# ML estimates (not simulated directly)

ML-r²SCAN+U run on CuFeO2 (P41212), at 300 K finished: lattice thermal conductivity without isotope scattering = 5 W/m·K
ML-r²SCAN+rVV10 run on a-Li₂₈Bi₉.₂Nb₈.₇Sr₂.₄O₅₁.₈ (remark: a learned potential made the glass) finished: mass density = 5.1 g/cm³
ML-r²SCAN run on a-Si–Al–O–N (23.7 at.% Si, 12.2 at.% Al, 60.9 at.% O and 3.2 at.% N) (remark: a learned potential made the glass) finished: formation energy per atom = -2.8 eV atom⁻¹
ML-r²SCAN+rVV10 run on TlTiS₄ (P2₁/c, no. 14), (111̄) surface plane finished: γ_surf = 0.3 J/m²
ML-r²SCAN+rVV10 run on Ba₃AlGaS₆ (P2₁, no. 4) finished: effective mass of electrons = 0.8 m₀
ML-r²SCAN+rVV10 run on ScGaS₃ (Pnma, no. 62) finished: shear modulus μ = 21 GPa
ML-r²SCAN run on ordered RbBa₀.₅Sr₀.₅ThTlO₄ (P1̄, no. 2) finished: formation energy from the elements = -2.6 eV atom⁻¹
ML-r²SCAN run on Ni₂GeAs (P2₁/m, no. 11), neutral Ge vacancy, μ_Ge at the Ge-rich limit finished: E_f = 1.3 eV